Rough figures, taken from calculations and perturbed at random

B migration by the interstitial mechanism in ZnO (P63mc) (wurtzite, charge +3) was studied in approximate DFT-r2SCAN, where its migration barrier (within the (0 0 1) plane) equals 1.45 eV.